Estimates from a network trained on simulations for materials that may not exist (not simulated directly):

crystal & symmetry & method & B_0 [GPa] \\
\hline
monoclinic In15IrSe16S8 & Cm, monoclinic & ML-r2SCAN meta-GGA & 13.6 \\